{"formula": "NiSb2O6", "sg": "No. 136", "case": "paired Ni-on-Sb and Sb-on-Ni antisites, charge: 0", "xc": "ML-r²SCAN+U", "ΔE for site exchange of a nearby atom pair [eV]": 2.52}
{"formula": "Ca2Rh5CoB2", "sg": "P4/mbm", "case": "Co and Ca on each other's sites, charge: 0", "xc": "ML-r2SCAN", "ΔE for site exchange of a nearby atom pair [eV]": 1.59}
{"formula": "GdBiTe3", "sg": "No. 160", "case": "paired Bi-on-Te and Te-on-Bi antisites, charge: 0", "xc": "ML-r²SCAN+rVV10", "ΔE for site exchange of a nearby atom pair [eV]": 0.69}
{"formula": "Tl2P2S6", "sg": "No. 71", "case": "paired Tl-on-S and S-on-Tl antisites, charge: 0", "xc": "ML-r²SCAN+rVV10", "ΔE for site exchange of a nearby atom pair [eV]": 2.69}
{"formula": "Rh2InN", "sg": "P63/mmc", "case": "Rh and In on each other's sites, charge: 0", "xc": "ML-r2SCAN", "ΔE for site exchange of a nearby atom pair [eV]": 2.61}
{"formula": "YCuO3", "sg": "No. 166", "case": "paired Cu-on-Y and Y-on-Cu antisites, charge: 0", "xc": "ML-r2SCAN", "ΔE for site exchange of a nearby atom pair [eV]": 2.88}
{"formula": "Sc3Si2IrSe9", "sg": "R-3", "case": "Sc and Si on each other's sites, charge: 0", "xc": "ML-r²SCAN+rVV10", "ΔE for site exchange of a nearby atom pair [eV]": 2.32}
{"formula": "Rh2InPb", "sg": "Fm-3m", "case": "Pb and In on each other's sites, charge: 0", "xc": "ML-r2SCAN", "ΔE for site exchange of a nearby atom pair [eV]": 0.23}
{"formula": "NiCr2O4", "sg": "No. 96", "case": "paired Cr-on-Ni and Ni-on-Cr antisites, charge: 0", "xc": "ML-r²SCAN+U", "ΔE for site exchange of a nearby atom pair [eV]": 1.41}
{"formula": "Ca2PaPd6", "sg": "No. 122", "case": "paired Ca-on-Pd and Pd-on-Ca antisites, charge: 0", "xc": "ML-r2SCAN", "ΔE for site exchange of a nearby atom pair [eV]": 1.93}
{"formula": "RbSc2F7", "sg": "Cmmm", "case": "Rb and Sc on each other's sites, charge: 0", "xc": "ML-r2SCAN", "ΔE for site exchange of a nearby atom pair [eV]": 3.67}
{"formula": "Co2FeSbO6", "sg": "No. 146", "case": "paired Fe-on-Co and Co-on-Fe antisites, charge: 0", "xc": "ML-r²SCAN+U", "ΔE for site exchange of a nearby atom pair [eV]": 0.62}
{"formula": "Rh3Al7", "sg": "No. 229", "case": "paired Al-on-Rh and Rh-on-Al antisites, charge: 0", "xc": "ML-r2SCAN", "ΔE for site exchange of a nearby atom pair [eV]": 1.86}
{"formula": "ZrNb3S6", "sg": "No. 182", "case": "paired Nb-on-Zr and Zr-on-Nb antisites, charge: 0", "xc": "ML-r2SCAN", "ΔE for site exchange of a nearby atom pair [eV]": 1.39}
{"formula": "Hf19Zr10Si24Ru19", "sg": "P-4m2", "case": "Ru and Zr on each other's sites, charge: 0", "xc": "ML-r2SCAN", "ΔE for site exchange of a nearby atom pair [eV]": 1.77}
{"formula": "Y3Au13Al2", "sg": "No. 191", "case": "paired Al-on-Au and Au-on-Al antisites, charge: 0", "xc": "ML-r2SCAN", "ΔE for site exchange of a nearby atom pair [eV]": 0.32}
{"formula": "Na8SnSb4", "sg": "No. 227", "case": "paired Na-on-Sn and Sn-on-Na antisites, charge: 0", "xc": "ML-r²SCAN+rVV10", "ΔE for site exchange of a nearby atom pair [eV]": 1.64}
{"formula": "Ta7Co45", "sg": "No. 12", "case": "paired Co-on-Ta and Ta-on-Co antisites, charge: 0", "xc": "ML-r2SCAN", "ΔE for site exchange of a nearby atom pair [eV]": 0.16}
{"formula": "Cu3V4Se8", "sg": "No. 8", "case": "paired Cu-on-V and V-on-Cu antisites, charge: 0", "xc": "ML-r2SCAN", "ΔE for site exchange of a nearby atom pair [eV]": 0.84}
{"formula": "GaGeP", "sg": "No. 156", "case": "paired Ga-on-Ge and Ge-on-Ga antisites, charge: 0", "xc": "ML-r2SCAN", "ΔE for site exchange of a nearby atom pair [eV]": 0.35}
{"formula": "Cr4PtNb6", "sg": "No. 65", "case": "paired Pt-on-Cr and Cr-on-Pt antisites, charge: 0", "xc": "ML-r2SCAN", "ΔE for site exchange of a nearby atom pair [eV]": 0.25}
{"formula": "Sr2Bi3Nb3O14", "sg": "No. 2", "case": "paired Nb-on-Bi and Bi-on-Nb antisites, charge: 0", "xc": "ML-r2SCAN", "ΔE for site exchange of a nearby atom pair [eV]": 2.01}
{"formula": "SrBiNbO6", "sg": "No. 163", "case": "paired Bi-on-Sr and Sr-on-Bi antisites, charge: 0", "xc": "ML-r²SCAN+U", "ΔE for site exchange of a nearby atom pair [eV]": 3.18}
{"formula": "ScAsSe", "sg": "Pnma", "case": "As and Sc on each other's sites, charge: 0", "xc": "ML-r2SCAN", "ΔE for site exchange of a nearby atom pair [eV]": 3.30}